# Values estimated by a neural network (not first-principles results)

Task: estimate the ML-r2SCAN+rVV10 and r2SCAN result for RaSrCa2Sb2O (I4mm, #107).
Answer: elastic stiffness C11 93 GPa

Q: What does ML-r2SCAN give for Ca2LaAu6 (P6/mmm, #191)?
A: The elastic stiffness C11 is 125 GPa.

Task: estimate the ML-r2SCAN result for Y2Pt3IrGa4 (P-4m2, #115).
Answer: elastic stiffness C11 177 GPa

Q: What does ML-r2SCAN give for LaMgAuBi2 (Imm2, #44)?
A: The elastic stiffness C11 is 91 GPa.

Task: estimate the ML-r2SCAN result for Ti3Mg2Ga3 (P-62m, #189).
Answer: elastic stiffness C11 158 GPa

Q: What does ML-r2SCAN give for WNi2 (P63/mmc)?
A: The elastic stiffness C11 is 481 GPa.

Task: estimate the ML-r2SCAN result for La3VAg (Cmcm, #63).
Answer: elastic stiffness C11 63 GPa

Task: estimate the ML-r2SCAN result for Y2Ir5B2 (R-3m, #166).
Answer: elastic stiffness C11 401 GPa

Task: estimate the ML-r2SCAN+rVV10 result for BaZnBi2 (I-42d, #122).
Answer: elastic stiffness C11 68 GPa

Q: What does ML-r2SCAN+U give for GaCuNiF7 (C2, #5)?
A: The elastic stiffness C11 is 159 GPa.

Q: What does ML-r2SCAN give for Pd6Ga2B (Fm-3m, #225)?
A: The elastic stiffness C11 is 216 GPa.

Q: What does ML-r2SCAN give for Al5Zr19P12 (P-62m)?
A: The elastic stiffness C11 is 252 GPa.

Q: What does ML-r2SCAN+U give for Zn2Ni3SbO8 (R-3m, #166)?
A: The elastic stiffness C11 is 272 GPa.

Task: estimate the ML-r2SCAN result for In4Sb3 (I-43d, #220).
Answer: elastic stiffness C11 70 GPa

Task: estimate the ML-r2SCAN result for Mn6CoW (P4/mmm, #123).
Answer: elastic stiffness C11 214 GPa

Task: estimate the ML-r2SCAN result for Ca2Pd2Zn15 (R-3m, #166).
Answer: elastic stiffness C11 145 GPa